# Predictions of a model fitted to DFT for possibly hypothetical materials (not simulated directly)

ML-r2SCAN+rVV10 predicts that the VP(101̄0)/Nb₅Si₃(110) interface, coincidence cell 4 has a contact potential difference of 0.91 eV.

ML-r2SCAN shifted to the HSE06 gap gives KNaTiO₃ (Cmcm, No. 63) a refractive index at 589 nm for light polarized along c of 1.89.

ML-r2SCAN shifted to the HSE06 gap gives GdZr₆ReO₁₆ (I422, No. 97) a photon energy at which the direct absorption coefficient reaches 1 μm⁻¹ of 2.42 eV.

ML-r2SCAN meta-GGA predicts that SrHfN₂ (R3, No. 146) has an estimated E_g^dir of 2.22 eV.

ML-r2SCAN meta-GGA gives SrMgAuZn (R3m, No. 160) an elastic modulus c12 of 42 GPa.

ML-HSE06 hybrid DFT gives Ti₈Be₃ZnAg₄F₃₂ (P1̄, No. 2) a birefringence of 0.047.

ML-r2SCAN+rVV10 shifted to the HSE06 gap predicts that BaGe₂S₄ (Pnma, No. 62) has a real refractive index (589 nm) of 2.58.

ML-r2SCAN meta-GGA gives Ba₂LaIn₂ (C2/m, No. 12) a transverse sound velocity of 1.46 km/s.

ML-r2SCAN meta-GGA predicts that Ba₂CaSi₆O₆N₆ (R3̄, No. 148) has an ab-plane effective electron mass of 0.64 mₑ.

ML-r2SCAN meta-GGA predicts that CaIn₅Fe₂ (P1̄, No. 2) has a SOC-corrected cohesive energy of 2.89 eV atom⁻¹.

ML-r2SCAN meta-GGA gives Rb₆PdO₆ (R3̄, No. 148) a magnetization M of 0.108 μ_B/atom.

ML-r2SCAN+rVV10 gives B15H22N2 (P21) a valence-band density-of-states effective mass of 11.2 mₑ.

ML-r2SCAN meta-GGA gives SrNi2Sn2 (P41212) a small-sphere absorption in water over the 400–700 nm range of 22.2 μm²/μm³.

ML-r2SCAN meta-GGA gives a neutral sulfur vacancy (V_S) in indium(III) sulfide (In₂S₃) (P6₁, No. 169) (S-rich) a change in total magnetization of 0.00 μB.

ML-r2SCAN+rVV10 shifted to the HSE06 gap gives C₂₆H₂₂Ta₄O₁₀Zn₂ (P1̄, No. 2) a real refractive index (589 nm) of 1.93.

ML-r2SCAN meta-GGA gives SrY₂Ga₁₅Pd₉ (P4/mmm, No. 123) a L* of 81.1.

ML-r2SCAN+rVV10 predicts that Cd₂Ge₂As₃P (C2, No. 5) has a phonon contribution to the Helmholtz free energy (T = 100 K) of 26.8 meV atom⁻¹.

ML-r2SCAN meta-GGA predicts that Na₈MnO₆ (R3̄, No. 148) has a Poisson ratio (ν) of 0.263.

ML-r2SCAN meta-GGA predicts that La₂AuPt₃Ge₄ (Immm, No. 71) has an elastic modulus c12 of 77 GPa.

ML-r2SCAN shifted to the HSE06 gap predicts that KZnInF₆ (P3̄1c, No. 163) has an optical anisotropy Δn (589 nm) of 0.0205.

ML-r2SCAN+U predicts that Na₆MnAg₂Mo₂P₆O₂₄ (P1̄, No. 2) has a mean-field estimate of the ordering temperature of 9.4 K.

ML-r2SCAN+rVV10 predicts that Bi₂NbO₅ (Immm, No. 71) has a density of states at the Fermi level of 0.177 per eV per atom.

ML-r2SCAN meta-GGA predicts that Pd13In5 (C2/m) (remark: probably metallic, and in good metals electrons carry most of the heat) has a κ_L,min of 0.753 W m-1 K-1.

ML-r2SCAN meta-GGA gives Na2SnF6 (P42/mnm) an electron Fröhlich coupling constant of 4.6.